Estimates, from a fitted model

# ML-estimated Young's modulus [GPa]; ML-estimated volume modulus [GPa]; ML-estimated linear expansion coefficient [10⁻⁶/K]; ML-estimated enthalpy of formation from the elements [eV per atom]; ML-estimated rigidity modulus [gigapascals]
Co1.656Mn0.144Sb: 159 133 12 -0.12 61
Te0.01Sn10.28Fe2.66: 100 74 18 -0.02 38.1
Ag2Ge2LuTm: 134 96 13 -0.65 54
Nb4.1Ti3.9O0.02: 72 133 8 -0.05 27.2
CNb3Ni: 256 220 7.5 -0.41 96
C4NTa3Ti2: 494 298 7.4 -1.01 206
Mn0.64Ni0.36: 164 97 15 -0.16 64
Cs2N4O12Pd: 19.9 16.7 31 -0.74 7.7
Co3N: 207 207 12 0.03 78
HfB1.8715O0.0985: 502 252 6.0 -1.14 226
Zr0.9Ir0.1C0.96: 389 226 7.0 -0.98 162
Ni0.6Cu0.4: 186 168 14 -0.02 68
Cu2Zr: 119 123 12 -0.17 43.6
Cr4O5 (C2/m): 187 165 7.9 -2.22 72
Mn2N4PbS4: 40.7 28.3 15 -0.02 16.1
Nb0.75Mn2.25 (P63/mmc, No. 194): 217 149 13 -0.13 88
Zr0.18Ti0.82: 107 99 8 -0.04 40.4
K2Nb3C2N3: 164 110 12 -0.77 64
Dy2Zr2O7: 232 169 9 -3.83 92
MoP2H6O10: 51 28.2 18 -1.68 20.1
S7Sm2Zr2: 100 83 12 -2.08 40.1
RuW2: 326 321 6.6 0.06 121
Pt0.3Rh0.7: 329 272 8 -0.02 131
Nb8.08Co4.92: 219 213 9 -0.12 77
C7Hf4N3Ti6: 466 254 8.0 -1.30 195
TiC0.455N0.455: 481 270 9 -1.46 199
Ga6HoLa7O21: 186 157 10 -3.19 72
La0.54Sr0.46B6: 340 171 5.3 -0.47 149
As3VZr: 173 122 11 -0.76 69
Zr6CuGeC4: 252 169 8 -0.92 104
Fe0.05Ni0.95: 219 192 13 -0.03 84
Ca0.24Tb1.76CoO4: 166 154 10 -3.06 65